Estimates, from a fitted model

Columns: ML-estimated Poisson's ratio; ML-estimated room-temperature thermal conductivity [W/(m K)]; ML-estimated compression modulus [GPa]; ML-estimated Young's modulus [gigapascals]
B6Sb, 0.15 47.7 148 350
MnGa2.88Si0.12, 0.24 12.6 93 140
CaEu6Hf6TiO24, 0.27 2.20 178 230
CaMg(RuO3)2, 0.31 3.67 179 190
K2NaBSb2, 0.29 1.24 16.5 21
CaC4NaN4, 0.35 3.40 21.6 22
La2SrGa2O7, 0.28 2.51 143 190
NiH6C6O5, 0.28 2.90 18.4 30
LiB14CGe2, 0.16 17.3 153 310
In6O, 0.32 8.1 40.1 43
SrCaCO3, 0.31 2.13 71 80
Li3LuSe4, 0.28 2.88 41.4 52
Cu(NbO4)2, 0.27 3.29 51 80
Tl2Ni3S6, 0.30 2.14 48.3 58
SmF4, 0.31 3.24 65 78
SrRuS3, 0.32 2.13 84 80